Properties predicted by machine learning for real and hypothetical materials.

Crystal; Space group; Case; Theory; Remark; Result
Eu2Zn2As3; C2/m; (201) surface; ML-RPBE; -; RPBE E_ad(OOH) 2.41 eV
MgP2O6; C2/c; at 300 K; ML-r2SCAN; -; isotopically pure lattice thermal conductivity 5.4 W/(m K)
Sb; R-3m; isolated Hf impurity; ML-r2SCAN+rVV10; -; heat of solution with respect to the pure elemental solute 0.71 eV
Zr0.37Fe0.34Ge0.29 glass; -; -; ML-r2SCAN+rVV10; a learned potential made the glass; E_form -0.32 eV atom⁻¹
PdIrV; Pm; -; ML-r2SCAN; -; ω_p 3.46 eV
CsCl-type ReAl; -; -; ML-r2SCAN; -; ω_p 7.89 eV
La3Pt3Zn2; Cmcm; -; ML-r2SCAN; -; predicted energy band gap 0.00 eV
Ti3Cd on amorphous ZrO2 with 2 O/nm² between them; -; -; ML-r2SCAN; a learned potential made the glass; work per unit area to separate the interface without relaxation 3.89 J m⁻²